Values estimated by a neural network for materials that may not exist.

ML-DFT (r2SCAN) run on Pd₂AuIn (No. 139) finished: smallest intraband plasma frequency = 5.7 eV
ML-DFT (r2SCAN) run on Al4Fe6Mo5W4 (P-4m2) finished: smallest intraband plasma frequency = 1.6 eV
ML-DFT (r2SCAN) run on Au₄Se₃ (No. 148) finished: smallest intraband plasma frequency = 1.9 eV
ML-DFT (r2SCAN) run on Th2Se3 (C2/m) finished: smallest intraband plasma frequency = 2.0 eV
ML-DFT (r2SCAN) run on Sr₃YNb₂Cu₁₂Pt₁₂ (No. 25) finished: smallest intraband plasma frequency = 2.1 eV
ML-r2SCAN+U run on CaLaCo₂O₆ (No. 44) finished: smallest intraband plasma frequency = 2.1 eV
ML-DFT (r2SCAN) run on NaBa₄Cd₃ (No. 123) finished: smallest intraband plasma frequency = 2.5 eV
ML-DFT (r2SCAN) run on CaNbGa₄S (No. 129) finished: smallest intraband plasma frequency = 2.0 eV